1. SrBi₂Ta₂O₉(100) [Cmc2₁]/Co₃O₄(100) [Fd3̄m] heterointerface: ML-r2SCAN+rVV10 with HSE06 band edges hole barrier from SrBi₂Ta₂O₉ into Co₃O₄ -0.9 eV
2. Zr₂SiAs₃ (001) in P4̄m2, no. 115: ML-BEEF-vdW, on RPBE's structures adsorption energy ΔE_H calculated with the BEEF-vdW functional -0.3 eV